Machine-learning estimates, not calculations

Compound & Space group & Case & Theory & Remark & Result \\
\hline
zinc-blende ZnS & F-43m & W on Zn's site next to W on Zn's site & ML-predicted HSE06 & shallow levels aren't counted & +3/+2 charge-state transition energy above the VBM 0.81 eV \\
α-quartz SiO2 & - & first-neighbour pair formed by one Fe atom in an interstitial position and the Na interstitial & surrogate HSE06 & shallow levels aren't counted & (+2/+1) level measured from the valence band maximum 3.12 eV \\